Estimated by a model fitted to DFT

When the Ti–Zr complex (TiZn–ZrZn) in zinc-blende ZnS is calculated with ML-HSE06 (remark: shallow levels aren't counted), the transition level above valence band (+2/+1) is 2.26 eV.
We ran estimated HSE06 on the B–vacancy complex (BHf–VO) in monoclinic hafnium zirconate in Pc (ordered alloy structure) (remark: shallow levels aren't counted) and found that its transition level above valence band (+1/-1) is 4.33 eV.
We ran ML-HSE06 on the C–Co complex (C_Si–Co_i) in elemental silicon and found that its binding energy (positive if they attract) (C_Si(0) + Co_i(+1) → C_Si–Co_i(+1)) is -0.11 eV.
When the vacancy–Cr complex (V_Si–Cr_i) in 4H-carborundum is calculated with ML-predicted HSE06, the binding energy (positive if they attract) (v_Si(-2) + Cr_i(+1) → v_Si–Cr_i(-1)) is 4.74 eV.
When Mo on Ga's site next to interstitial H in beta-Ga2O3 in C2/m is calculated with ML-predicted HSE06, the binding energy (positive if they attract) (Mo_Ga(+1) + H_i(+1) → Mo_Ga–H_i(+2)) is -0.32 eV.
When the Na–Zr complex (NaSi–ZrSi) in alpha-quartz silicon(IV) oxide in P3221 is calculated with ML-HSE06, the binding energy (positive if they attract) (Na_Si(0) + Zr_Si(0) → Na_Si–Zr_Si(0)) is 1.18 eV.
We ran ML-estimated HSE06 on the B–N complex (BHf–NO) in baddeleyite-type hafnium(IV) oxide (remark: shallow levels aren't counted) and found that its transition level above valence band (+5/+4) is 0.49 eV.
We ran ML-HSE06 on the Be–Sc complex (BeY–ScY) in cubic yttrium sesquioxide and found that its binding energy (positive if they attract) (Fermi level at the conduction band's bottom) is -0.01 eV.
When the Re–Ta complex (ReGa–TaGa) in gallium monoarsenide is calculated with ML-predicted HSE06, the binding energy (positive if they attract) (Re_Ga(+1) + Ta_Ga(+2) → Re_Ga–Ta_Ga(+3)) is -0.41 eV.
We ran ML-estimated r²SCAN on diffusion of Si-site Pd via Si vacancies in fluorite-type nickel disilicide in Fm-3m and found that its migration barrier is 1.75 eV.
We ran estimated HSE06 on In on La's site next to S on O's site in hexagonal La2O3 in P-3m1 and found that its binding energy (positive if they attract) (In_La(0) + S_O(+2) → In_La–S_O(+2)) is 0.93 eV.
We ran ML-HSE06 on the Si–Ti complex (SiGa–TiGa) in gallium mononitride (remark: shallow levels aren't counted) and found that its transition level above valence band (+2/+1) is 2.35 eV.
We ran ML-predicted HSE06 on a defect pair of a substitutional Na impurity at the Zn site and vanadium in an interstitial position in zinc monoxide (remark: shallow levels aren't counted) and found that its transition level above valence band (+2/+1) is 1.79 eV.
When the Br–W complex (BrO–WAl) in alpha-aluminum(III) oxide is calculated with ML-estimated HSE06, the binding energy (positive if they attract) (Br_O(+1) + W_Al(+3) → Br_O–W_Al(+4)) is -1.02 eV.
We ran ML-estimated HSE06 on Mg on In's site next to Na on Zn's site in InGaZnO4 in P2/m (an ordered alloy) and found that its binding energy (positive if they attract) (Mg_In(0) + Na_Zn(+1) → Mg_In–Na_Zn(+1)) is 0.51 eV.
We ran surrogate HSE06 on interstitial Sn (Sn_i) diffusion in bulk 2H-tungsten(IV) selenide in P63/mmc (q = 0) and found that its migration barrier is 1.22 eV.